Surrogate-model predictions

estimated r²SCAN+rVV10 gives CsCl-type HoRh(110)/orthorhombic Ag2SiO3(010) (remark: this method failed a lab check: work of separation) a work of separation of 3.03 J/m².
estimated r²SCAN+rVV10 predicts that CdI2-type PdTe2(0001)/A15 Nb3Au(111) has a work of separation of 3.05 J/m².
estimated r²SCAN+rVV10 gives I4/mcm Nb5Ge3(110) on Im-3m Li(100) a work of separation of 2.28 J/m².
estimated r²SCAN+rVV10 gives CuAu-I-type MnPt(110)/rhombohedral LiNbO3(11-20) (remark: this method failed a lab check: work of separation) a work of separation of 1.51 J/m².
estimated r²SCAN+rVV10 predicts that P6/mmm YCu5(10-10) on Fm-3m HoS(100) has a work of separation of 1.77 J/m².
estimated r²SCAN+rVV10 gives orthorhombic Sr3Sn2O7(100)/orthorhombic FeSe2(101) a work of separation of 0.51 J/m².
estimated r²SCAN+rVV10 gives rhombohedral TiNb3O6(10-11)/tetragonal ZnGeP2(110) a work of separation of 1.24 J/m².
estimated r²SCAN+rVV10 predicts that monoclinic Sr2Ru3O10(10-1)/cubic HfN(100) has a work of separation of 4.38 J/m².
estimated r²SCAN+rVV10 predicts that tetragonal Ni3P(110)/tetragonal BaTiO3(100) (remark: this method failed a lab check: work of separation) has a work of separation of 1.28 J/m².
estimated r²SCAN+rVV10 gives cubic YMg(100)/cubic Cu3VS4(100) (remark: this method failed a lab check: work of separation) a work of separation of 2.6 J/m².
estimated r²SCAN+rVV10 predicts that tetragonal SnO2(100)/tetragonal AlInP2(112) [zincblende (110)] has a work of separation of 1.52 J/m².
estimated r²SCAN+rVV10 gives cubic BaF2(110)/cubic PbS(110) a work of separation of 0.53 J/m².